BaSrInWO6 in No. 15 by ML-r2SCAN+U and HSE06 -> static relative permittivity 24
Cs2NaCrO4 in No. 4 by ML-r2SCAN+U and HSE06 -> static relative permittivity 8
NaNbTlMoF14 in Cm by ML-r2SCAN and r2SCAN+rVV10 -> static relative permittivity 7
CaBeO2 in No. 63 by ML-r²SCAN -> static relative permittivity 12
CdC4N2H4Cl2 in C2/m by ML-r2SCAN and r2SCAN+rVV10 -> static relative permittivity 5.1
K3Li2IO6 in No. 166 by ML-r2SCAN0 -> static relative permittivity 8
SrHf2O5 in C2/m by ML-r²SCAN -> static relative permittivity 25
Li3Ir(NO2)6 in No. 166 by ML-r²SCAN -> static relative permittivity 7